Machine-learning estimates, not calculations

trigonal Ag2F(10-10)/cubic GaAs(110) / surrogate r²SCAN+rVV10 (remark: this method failed a lab check: work of separation) / separation work 1.48 J/m^2
Pm-3m LiTl(110) on C2/m Nb2Se(100) / surrogate r²SCAN+rVV10 / separation work 1.44 J/m^2
tetragonal NbP(101)/cubic HfPdSn(100) / surrogate r²SCAN+rVV10 (remark: this method failed a lab check: work of separation) / separation work 2.86 J/m^2
tetragonal VNi3(112)/tetragonal CuInS2(101) / surrogate r²SCAN+rVV10 (remark: this method failed a lab check: work of separation) / separation work 2.46 J/m^2
cubic HfW2(100)/cubic Al(100) / surrogate r²SCAN+rVV10 / separation work 4.54 J/m^2
tetragonal CdGeAs2(110)/rhombohedral LiCoO2(10-14) / surrogate r²SCAN+rVV10 / separation work 0.88 J/m^2
Ni(111) on Mg-terminated MgB2(0001) / surrogate r²SCAN+rVV10 (remark: this method has passed no lab check, and failed one on pairs that react) / ideal work of separation (W_sep) 3.55 J/m^2
cubic La2Zr2O7(110)/orthorhombic Rb2S3(100) / surrogate r²SCAN+rVV10 / separation work 0.52 J/m^2
P63/mmc PtSn(10-10) on P63/mmc Dy(0001) / surrogate r²SCAN+rVV10 / separation work 2.91 J/m^2
hexagonal BaAgSb(11-20)/rhombohedral KLaTe2(0001) / surrogate r²SCAN+rVV10 / separation work 0.53 J/m^2
P6/mmm YCu5(10-10) on I4/mcm Co2B(101) / surrogate r²SCAN+rVV10 / separation work 3.55 J/m^2
tetragonal MoO2(100)/orthorhombic GeF2(100) / surrogate r²SCAN+rVV10 (remark: this method failed a lab check: work of separation) / separation work 0.43 J/m^2
hexagonal YCu5(10-10)/tetragonal CoSn2(101) / surrogate r²SCAN+rVV10 / separation work 2.29 J/m^2
Im-3m W(110) on P-421m BaTe3(001) / surrogate r²SCAN+rVV10 (remark: this method failed a lab check: work of separation) / separation work 2.28 J/m^2
rhombohedral NiS(11-20)/cubic LaRu2(110) / surrogate r²SCAN+rVV10 / separation work 2.68 J/m^2
AgMg(110) on Ti2N(111) / surrogate r²SCAN+rVV10 (remark: this method has passed no lab check, and failed one on pairs that react) / ideal work of separation (W_sep) 2.14 J/m^2
Fm-3m DyH2(110) on P-3m1 Cs2PtC2(10-10) / surrogate r²SCAN+rVV10 (remark: this method failed a lab check: work of separation) / separation work 0.51 J/m^2
W(110) (Im-3m)/orthorhombic Ag2O3(010) / surrogate r²SCAN+rVV10 (remark: this method failed a lab check: work of separation) / separation work 8.65 J/m^2
Immm V3B4(001) on Pm-3m ZrRu(100) / surrogate r²SCAN+rVV10 / separation work 5.24 J/m^2
Li(110) on Sr-terminated SrZrO3(101) / surrogate r²SCAN+rVV10 (remark: this method failed a lab check: a work of adhesion's change between two substrates) / ideal work of separation (W_sep) 0.9 J/m^2
cubic Fe3Al(100)/cubic YSb(100) / surrogate r²SCAN+rVV10 / separation work 2.01 J/m^2
cubic LiTl(111)/tetragonal Zr2Si(101) / surrogate r²SCAN+rVV10 / separation work 2.05 J/m^2
hexagonal Co(0001)/cubic KI(110) / surrogate r²SCAN+rVV10 (remark: this method failed a lab check: work of separation) / separation work 0.54 J/m^2
Ce(001) on 4H-type SiC(11−20) / surrogate r²SCAN+rVV10 (remark: this method failed its lab check) / ideal work of separation (W_sep) 3.23 J/m^2